formula & space group & method & result \\
\hline
orthorhombic Cr$_4$BN$_2$ & No. 63 & ML-DFT (r2SCAN) & spectral width of the indefinite-permittivity range 0.000 eV \\
monoclinic ZnGa$_2$Mo$_4$C$_2$ & No. 8 & ML-DFT (r2SCAN) & (ρλ)_max (worst transport axis) 45.3 ×10⁻¹⁶ Ω m² \\